NiYS₂ [Pnma, no. 62] was studied in ML-r2SCANh, where its ε(0) equals 16.9. Within ML-DFT-HSE06, Hf₃InGa₂Ag₃Te₁₂ [I4̄, no. 82] is found to have a predicted electronic band gap of 1.46 eV. Within ML-HSE06 with spin-orbit coupling where it matters, over all directions, AgInSnSe₄ [I4̄, no. 82] is found to have an electron effective mass of 0.174 m_0. Ta₂O₅-P₂O₅ glass (molar ratio 53:47) was studied in ML-r2SCAN+rVV10 (remark: a learned potential made the glass), where its ΔEf equals -2.70 eV per atom. Within ML-DFT-r2SCAN, a (111̄)-oriented NaTi₂S₄ surface [P2/m, no. 10] is found to have a work function Φ of 4.58 eV. a (101)-oriented stannite Cu₂CdSnTe₄ surface (from the bulk band edges) was studied in ML-DFT-HSE06, where its ionization potential equals 5.28 eV. BaAgF6 [R-3m] was studied in ML-DFT-r2SCAN, where its predicted electronic band gap equals 0.00 eV. Within ML-r2SCAN+rVV10, Ag₂CdGeSSe₃ [Cm, no. 8] is found to have an electron effective mass of 0.102 m_0.